Estimated by a model fitted to DFT

surrogate r2SCAN+rVV10 predicts that the NbAs(103) [I4<sub>1</sub>md]/Ir(111) [Fm-3m] interface has a work of separation (WoS) of 3.54 J m⁻².

surrogate r2SCAN+rVV10 predicts that the YSb(100) [Fm-3m]/BaGeF<sub>6</sub>(11-20) [R-3m] interface (remark: this method failed a lab check: work of separation) has a work of separation (WoS) of 0.41 J m⁻².

surrogate r2SCAN+rVV10 gives the TiAl<sub>3</sub>(001) [I4/mmm]/La<sub>2</sub>TiO<sub>5</sub>(100) [Pnma] interface (remark: this method failed a lab check: work of separation) a work of separation (WoS) of 1.9 J m⁻².

surrogate r2SCAN+rVV10 gives the SiGe(110) [F-43m]/WSe<sub>2</sub>(0001) [P6<sub>3</sub>/mmc] interface a work of separation (WoS) of 0.29 J m⁻².

surrogate r2SCAN+rVV10 predicts that the Pt(001)/YOF(0001) interface (remark: this method failed a lab check: a work of adhesion's change between two substrates) has an interfacial cleavage energy of 0.5 J m⁻².

surrogate r2SCAN+rVV10 predicts that I4/mmm ZrH2(101) on Fd-3m YNi2(110) has a work of separation (WoS) of 2.72 J m⁻².

surrogate r2SCAN+rVV10 predicts that Cmcm ScSi(010) on R-3 Y6WO12(11-20) (remark: this method failed a lab check: work of separation) has a work of separation (WoS) of 1.15 J m⁻².

surrogate r2SCAN+rVV10 predicts that the BaTiO<sub>3</sub>(100) [Amm2]/CsCl(100) [Pm-3m] interface has a work of separation (WoS) of 0.59 J m⁻².

surrogate r2SCAN+rVV10 gives Fd-3m Si(110) on Fm-3m NaCl(100) a work of separation (WoS) of 0.19 J m⁻².

surrogate r2SCAN+rVV10 gives the CdTe(110) [F-43m]/BaAgSb(10-12) [P6<sub>3</sub>/mmc] interface a work of separation (WoS) of 0.87 J m⁻².

surrogate r2SCAN+rVV10 predicts that the CuAl(001) [C2/m]/TiC(100) [Fm-3m] interface has a work of separation (WoS) of 2.23 J m⁻².

surrogate r2SCAN+rVV10 predicts that P21212 Pd7Se4(010) on P6/mmm ScB2(11-20) has a work of separation (WoS) of 4 J m⁻².